# Surrogate-model predictions for real and hypothetical materials (not simulated directly)

a-S-Ga-Sb (31 at.% Ga and 2 at.% Sb, balance S) by ML-r2SCAN+rVV10 (remark: a learned potential made the glass) -> density 3.11 g/cm3
hafnium indium telluride (Hf3InTe3) (R-3m, rhombohedral) by ML-r2SCAN+rVV10 -> free-carrier plasma frequency 2.49 eV